Machine-learning estimates, not calculations

{"compound": "Hf(0001)/ZrO2(−111) (baddeleyite type) interface", "method": "estimated r²SCAN+rVV10", "remark": "this method failed a lab check: a work of adhesion's change between two substrates", "work of separation [J/m^2]": 2.4}
{"compound": "P63/mmc Ta2GaC(0001) with a Fm-3m AcH2(111) overlayer", "method": "estimated r²SCAN+rVV10", "work of separation [J/m^2]": 2.4}
{"compound": "Nb(110)/molybdenum disilicide-type MoSi2(110) interface", "method": "estimated r²SCAN+rVV10", "remark": "this method has passed no lab check, and failed one on pairs that react", "work of separation [J/m^2]": 4.4}
{"compound": "I4/mmm TiAl3(001) with a Pm-3m LaZn(111) overlayer", "method": "estimated r²SCAN+rVV10", "work of separation [J/m^2]": 2.5}
{"compound": "P4/mmm MnAl(201) with a Cmcm HfSi2(010) overlayer", "method": "estimated r²SCAN+rVV10", "work of separation [J/m^2]": 3.4}
{"compound": "Fm-3m SrF2(111) with a Pbcn Mo2C(101) overlayer", "method": "estimated r²SCAN+rVV10", "remark": "this method failed a lab check: work of separation", "work of separation [J/m^2]": 0.9}
{"compound": "Cmcm ZrSi2(001) with a P63/mmc Pt2B(0001) overlayer", "method": "estimated r²SCAN+rVV10", "work of separation [J/m^2]": 3.7}
{"compound": "Cc Cu2SiS3(010) with a Fd-3m YRh2(110) overlayer", "method": "estimated r²SCAN+rVV10", "remark": "this method failed a lab check: work of separation", "work of separation [J/m^2]": 2.2}